Ag2IrGa2 in No. 12
functional: ML-r²SCAN
ε2^inter(5 eV): 8.0

ordered MgIn1.5Al0.5 in No. 69
functional: ML-r²SCAN
ε2^inter(5 eV): 1.3

ScNiRu in Imma
functional: ML-r²SCAN
ε2^inter(5 eV): 7.9

Li12Cd6In in R-3
functional: ML-r²SCAN
ε2^inter(5 eV): 2.3

Dy2Ga10Fe3Ru2 in No. 230
functional: ML-r²SCAN
ε2^inter(5 eV): 12

SrLa2ScSn4 in No. 10
functional: ML-r2SCAN+rVV10
ε2^inter(5 eV): 7.9

CaSb3 in Cmcm
functional: ML-r2SCAN+rVV10
ε2^inter(5 eV): 6.3

Nb4ReS5 in No. 123
functional: ML-r²SCAN
ε2^inter(5 eV): 8.5

RbY4S5 in Immm
functional: ML-r²SCAN
ε2^inter(5 eV): 3.4

Y2Ga3Sc3 in Pmmm
functional: ML-r²SCAN
ε2^inter(5 eV): 7.5

Rh3MnBi2 in No. 12
functional: ML-r²SCAN
ε2^inter(5 eV): 9

La7Ir2Sn2 in No. 44
functional: ML-r²SCAN
ε2^inter(5 eV): 7.8

Ca3MgIn8 in No. 160
functional: ML-r²SCAN
ε2^inter(5 eV): 3.4

CaLaIrGa in No. 38
functional: ML-r²SCAN
ε2^inter(5 eV): 5.7

SbMn4Al in No. 216
functional: ML-r²SCAN
ε2^inter(5 eV): 9

InNi2As2 in No. 139
functional: ML-r²SCAN
ε2^inter(5 eV): 9

V2CrGe6 in C222
functional: ML-r²SCAN
ε2^inter(5 eV): 18

Y3OsRu3 in No. 12
functional: ML-r²SCAN
ε2^inter(5 eV): 8.2

Pd2RhTe6 in No. 162
functional: ML-r2SCAN+rVV10
ε2^inter(5 eV): 4.6

CaCu8Ag3 in R3m
functional: ML-r²SCAN
ε2^inter(5 eV): 4.5

Y4RuAg3 in No. 123
functional: ML-r²SCAN
ε2^inter(5 eV): 6.2

BaZn2GaGe in I4mm
functional: ML-r²SCAN
ε2^inter(5 eV): 6.3

Nb4Pd2PtAu in No. 65
functional: ML-r²SCAN
ε2^inter(5 eV): 11

Nb2Zn3CoSn2 in No. 51
functional: ML-r²SCAN
ε2^inter(5 eV): 13

Sm2YSi5Ru4Pt in No. 115
functional: ML-r²SCAN
ε2^inter(5 eV): 9

Ba2Zn5P in No. 107
functional: ML-r²SCAN
ε2^inter(5 eV): 5.1

Hf3C2Te in No. 194
functional: ML-r²SCAN
ε2^inter(5 eV): 10

Ag2SnSe2 in No. 166
functional: ML-r²SCAN
ε2^inter(5 eV): 6.4

HfMn3 in P3m1
functional: ML-r²SCAN
ε2^inter(5 eV): 9

SmMgPt4Al2 in No. 166
functional: ML-r²SCAN
ε2^inter(5 eV): 6.4

PdIn9Ga2 in No. 123
functional: ML-r²SCAN
ε2^inter(5 eV): 1.8

PrSbZn5 in No. 123
functional: ML-r²SCAN
ε2^inter(5 eV): 5.9